Estimated by a model fitted to DFT

ML-predicted HSE06 run on polar orthorhombic HfO2, W_Hf-H_i complex (remark: shallow levels aren't counted) finished: E(-5/-7) − E_VBM = 5.92 eV
ML-HSE06 run on alpha-Al2O3 (R-3c), interstitial Ni atom adjacent to the Ge-on-Al substitution (remark: shallow levels aren't counted) finished: +2/+1 thermodynamic level (from VBM) = 3.48 eV
ML-predicted HSE06 run on diamond (C), one Be atom in place of a host C atom in the first coordination shell of F at an interstitial site (remark: shallow levels aren't counted) finished: 0/-1 charge-state transition energy above the VBM = 0.93 eV
ML-estimated HSE06 run on rutile SnO2, Ca occupying one Sn site as a nearest neighbour of La substituting for Sn (remark: shallow levels aren't counted) finished: E(+1/0) − E_VBM = 0.61 eV